Machine-learning estimates for real and hypothetical materials (not simulated directly)

At the ML-r²SCAN+rVV10 level, LiIrO4 [P21/c] shows an estimated bandgap of 0.00 eV.
According to ML-r²SCAN, Sr5Sc6Cu15Ge8Ir3 [Cm] has an estimated bandgap of 0.00 eV.
At the ML-r²SCAN+rVV10 level, CaGa2I6 [P42/m] shows an estimated bandgap of 2.83 eV.
According to ML-r²SCAN, BiNi2SnTiV [P-4m2] has an estimated bandgap of 0.35 eV.
At the ML-r²SCAN level, As4Gd4S3Se [P31m] shows an estimated bandgap of 0.08 eV.
At the ML-r²SCAN+U level, IrO6Sc2Zn [Ibca] shows an estimated bandgap of 0.28 eV.
According to ML-r²SCAN+rVV10, O6Ru2S [P1] has an estimated bandgap of 0.04 eV.
According to ML-r²SCAN, Ge2Li [C2/m] has an estimated bandgap of 0.00 eV.